Rough figures, taken from calculations and perturbed at random

monoclinic HfO2, N atom occupying an O site beside Lu substituting for Hf; approximate HSE06 (remark: the host may rearrange around Lu_Hf–N_O(+2); the host may rearrange around N_O(+3)); complex binding energy, Lu_Hf(-1) + N_O(+3) → Lu_Hf–N_O(+2) 1.05 eV